A fitted model's guesses for materials that may not exist (not simulated directly):

A (001)-oriented surface of monoclinic MnCsSiAs₄ [P2₁, no. 4] was studied in ML-r²SCAN+rVV10, where its ionization potential equals 2.33 eV.
Within ML-r²SCAN+rVV10 with HSE06 band edges, F-43m BN(110) on C2/c ZnSiO3(110) is found to have an Ev(BN) - Ev(ZnSiO₃) of 1.40 eV.
a-Al₂O₃ with a Ti₃Ga overlayer, with 7 O/nm² at the interface was studied in ML-r2SCAN (remark: a learned potential made the glass; this method failed a lab check), where its metal gate effective work function equals 3.94 eV.
tetragonal CdAu₂La₂ [P4/mbm, no. 127] was studied in ML-r2SCAN, where its shear modulus equals 20.1 GPa.